Machine-learning estimates:

SnPbAu2Se2 (P213) | ML-r2SCAN shifted to the HSE06 gap+SOC | n at 589 nm: 4.29
Cs3HfF7 (Cm) | ML-r2SCAN shifted to the HSE06 gap | n at 589 nm: 1.48
CaGeF6 (P-31c, trigonal) | ML-r2SCAN shifted to the HSE06 gap | n at 589 nm: 1.40
K2LiTl3Cl6 (C2/m, monoclinic) | ML-r2SCAN+rVV10 shifted to the HSE06 gap | n at 589 nm: 1.91
Rb3Eu2NbN4 (C2/c, monoclinic) | ML-r2SCAN shifted to the HSE06 gap | n at 589 nm: 2.32
NiPdF5 (P-1, triclinic) | ML-r2SCAN+U shifted to the HSE06 gap | n at 589 nm: 2.17
Ta10Co5Ge6Rh5Se4 (Pm, monoclinic) | ML-r2SCAN shifted to the HSE06 gap | n at 589 nm: 5.07
Al7TlB2Pd6O27 (R-3, rhombohedral) | ML-r2SCAN shifted to the HSE06 gap | n at 589 nm: 2.50
CsFe(SeO4)2 (R-3) | ML-r2SCAN+U shifted to the HSE06 gap | n at 589 nm: 1.80
ordered K4Sr0.5Ca0.5AsP (P1, triclinic) | ML-r2SCAN+rVV10 shifted to the HSE06 gap | n at 589 nm: 2.93
FeSc2NpO8 (Cmmm, orthorhombic) | ML-r2SCAN+U shifted to the HSE06 gap | n at 589 nm: 2.49
Ti2AgSbI2O6 (C2/c, monoclinic) | ML-r2SCAN shifted to the HSE06 gap | n at 589 nm: 2.56